Surrogate-model predictions

Pm-3m FeCo(110) on Pnnm CrB4(101) by ML-r2SCAN+rVV10 => work of separation W_sep 4.3 J m⁻²
tetragonal NbAs(103)/cubic YB₁₂(110) interface by ML-r2SCAN+rVV10 => work of separation W_sep 2.28 J m⁻²
rutile-type IrO₂(110)/anti-ThCr2Si2-type La₂BiO₂(101) interface by ML-r2SCAN+rVV10 => work of separation W_sep 2.47 J m⁻²
body-centered cubic Na(100)/tetragonal CoGa₃(100) interface by ML-r2SCAN+rVV10 => work of separation W_sep 1.35 J m⁻²
Pm-3m TlCl(110) on Fm-3m PbSe(110) by ML-r2SCAN+rVV10 => work of separation W_sep 0.43 J m⁻²
orthorhombic Na₂PtO₂(011)/orthorhombic Cu₂ZnSiS₄(110) interface by ML-r2SCAN+rVV10 => work of separation W_sep 0.52 J m⁻²
Ni(001) on NiGe(210) (MnP structure) by ML-r2SCAN+rVV10 (remark: this method has passed no lab check, and failed one on pairs that react) => work of separation W_sep 3.32 J m⁻²
hexagonal Ru₂B₃(10-12)/hexagonal MoSe₂(0001) interface by ML-r2SCAN+rVV10 (remark: this method failed a lab check: work of separation) => work of separation W_sep 0.93 J m⁻²
Pt₃Sn(111) bonded to Al-terminated Nb₂AlC(0001) (211 MAX type) by ML-r2SCAN+rVV10 (remark: this method has passed no lab check, and failed one on pairs that react) => work of separation W_sep 3.96 J m⁻²
K(110) bonded to VB(101) (CrB type) by ML-r2SCAN+rVV10 (remark: this method has passed no lab check, and failed one on pairs that react) => work of separation W_sep 1.17 J m⁻²
I4/mcm BaTe2(100) on P-3m1 SrMg2Bi2(10-11) by ML-r2SCAN+rVV10 => work of separation W_sep 0.53 J m⁻²
kesterite-type Cu₂ZnSnS₄(001)/anti-K2NiF4-type Ca₄Bi₂O(001) interface by ML-r2SCAN+rVV10 => work of separation W_sep 0.97 J m⁻²